Estimates for ideal, clean interfaces

crystal & method & remark & work of separation [J/m²] \\
\hline
monoclinic Pt$_{5}$Se$_{4}$(001)/hexagonal NbSi$_{2}$(10$\bar{1}$0) & ML-predicted r2SCAN+rVV10 & - & 2.8 \\
cubic Nb$_{3}$Ge(110)/cubic Pd$_{16}$S$_{7}$(110) & ML-predicted r2SCAN+rVV10 & - & 4.53 \\
cubic Ge(110)/tetragonal CuInS$_{2}$(101) & ML-predicted r2SCAN+rVV10 & - & 1.25 \\
hexagonal Zn(0001)/GaSe(0001) [P6$_{3}$/mmc] & ML-predicted r2SCAN+rVV10 & this method failed a lab check: work of separation & 0.4 \\
cubic Ir(111)/NaCl-type LuN(100) & ML-predicted r2SCAN+rVV10 & this method failed a lab check: work of separation & 2.4 \\
orthorhombic IrGe(011)/cubic TiRu(110) & ML-predicted r2SCAN+rVV10 & - & 4.02 \\
orthorhombic RuB$_{2}$(100)/bct In(001) & ML-predicted r2SCAN+rVV10 & - & 2.05 \\
hexagonal Zn(10$\bar{1}$0)/orthorhombic BaZnOS(110) & ML-predicted r2SCAN+rVV10 & this method failed a lab check: work of separation & 1.06 \\
α-Ta(110)/D0a Cu$_{3}$Al(001) & ML-predicted r2SCAN+rVV10 & - & 3.88 \\
CuAu-type NbIr(110)/B3 BeTe(110) & ML-predicted r2SCAN+rVV10 & this method failed a lab check: work of separation & 1.97 \\
D019 Ti$_{3}$Al(0001)/cubic TaIr$_{3}$(111) & ML-predicted r2SCAN+rVV10 & - & 5.82 \\
I41md NbP(103) on Pnma HfSi(210) & ML-predicted r2SCAN+rVV10 & - & 2.55 \\
orthorhombic Ba$_{3}$P$_{4}$(110)/cubic GaSb(110) & ML-predicted r2SCAN+rVV10 & - & 0.6 \\
Pnma NiGe(001) on I4/mmm Hf3Te2(001) & ML-predicted r2SCAN+rVV10 & - & 0.67 \\
orthorhombic perovskite SrRuO$_{3}$(100)/orthorhombic PtO$_{2}$(100) & ML-predicted r2SCAN+rVV10 & this method failed a lab check: work of separation & 2.52 \\
tetragonal Rb$_{2}$HgO$_{2}$(101)/t-HfO$_{2}$(101) & ML-predicted r2SCAN+rVV10 & - & 0.3 \\